| crystal | space group | case | theory | lattice thermal conductivity κl in the absence of isotopic disorder [W/(m K)] |
|---|---|---|---|---|
| BaGeO₆W | P312, #149 | at 300 K | ML-DFT-r2SCAN | 3.5 |